Estimates, from a fitted model

# ML-estimated band gap [eV]; ML-estimated melting temperature [K]; ML-estimated Debye temperature [K]; ML-estimated enthalpy of formation [eV/at.]
Al2Ag2GeSe6 2.25 1088 210 -0.63
orthorhombic CeHoS3 [Pnma] 1.31 1964 280 -2.38
Sn0.02TePb0.98 0.27 1183 170 -0.36
La(ScO2)3 5.73 2504 580 -3.91
Rb2TeH4Br2 3.97 474 130 -0.79
AgAu0.06In1.94Te3I 1.26 932 140 -0.37
Ca2Zr0.85Hf0.15TiGe2O10 3.66 1642 470 -2.94
Cd2SiSe2S2 2.65 1223 210 -0.75
KGd(TeO3)2 3.70 1256 260 -2.03
Y3Si5N9O0.96Se0.04 4.00 2109 670 -1.73
MnIn2CaS5 1.75 1333 270 -1.17
VGaO4 [P2/c] 2.60 1317 560 -2.28
RbPS3 2.88 733 170 -0.83
Tl2Pb2S7 1.39 814 170 -0.28
AgGa0.98In0.02Te2 1.27 998 180 -0.32
LaBe0.6Cd2.4P3 0.81 1371 280 -0.63
AgAlSi3Se8 2.76 1027 210 -0.63
TlCr0.25Nb0.75O3 2.21 1393 300 -2.18
Cs3As2Br9 2.53 868 130 -1.21
Cs2Cd0.2Hg5.8S7 1.64 958 150 -0.54
CsMn2SeO6 2.70 1196 290 -1.69
In0.7Al0.3F3 7.42 1267 350 -3.13
Na2Be2Zn2Si3O11 6.07 1485 560 -2.77
B0.1In0.9Sb 0.20 791 210 -0.07